crystal, space group, method, result
CoNi2InC, P4/mmm, ML-r²SCAN, plasma frequency 3.21 eV
GaHg4Se8, R-3m, ML-r2SCAN+rVV10, plasma frequency 2.21 eV
Lu2Cu2P3, C2/m, "ML-r2SCAN, from the Fermi surface", mean plasma frequency 1.05 eV
BaSrCa4InAu4, P4/mmm, ML-r²SCAN, plasma frequency 4.02 eV
ScCrGa3Ag13, P-1, ML-r²SCAN, plasma frequency 4.01 eV
Y18Zr4Ga6Pb2C3O7, P3m1, ML-r²SCAN, plasma frequency 1.67 eV
Ca2TaAlCu4, P4/mmm, ML-r²SCAN, plasma frequency 3.69 eV
TiMn10Hg2Rh, I4/mmm, ML-r²SCAN, plasma frequency 2.60 eV
Ti6In4B5Pd30, I4/m, ML-r²SCAN, plasma frequency 2.41 eV
LaAuSn2, I-42m, ML-r²SCAN, plasma frequency 2.76 eV
Cu2Pd3Rh, Fmmm, ML-r²SCAN, plasma frequency 4.65 eV
Ba5Ca4Mg2, Pbam, ML-r²SCAN, plasma frequency 1.49 eV
Sr2Mg5ScGa2Sn4Pt2, Amm2, ML-r²SCAN, plasma frequency 3.33 eV
GdGa, Pm-3m, ML-r²SCAN, plasma frequency 3.75 eV
Mg3Cu2AgIn3, P-62m, ML-r²SCAN, plasma frequency 6.09 eV
Pd6AlSn2, P-62m, ML-r²SCAN, plasma frequency 5.03 eV
Ge3Te4, C2/m, ML-r2SCAN+rVV10, plasma frequency 3.86 eV
CaCo2AlSn, I4mm, ML-r²SCAN, plasma frequency 2.74 eV
Y2Ta4Cr5, P-1, ML-r²SCAN, plasma frequency 1.95 eV
Ga2Ag2In, I4, ML-r²SCAN, plasma frequency 6.68 eV
SrAl2Au2Zn2, P-4m2, ML-r²SCAN, plasma frequency 5.95 eV
La2Pd3CuZn4, Fmm2, ML-r²SCAN, plasma frequency 4.07 eV
V20Ge2C3S25, Cmm2, ML-r2SCAN+rVV10, plasma frequency 0.71 eV
Hf5NiGe3Sb7, P6_3/mcm, ML-r2SCAN+rVV10, plasma frequency 3.13 eV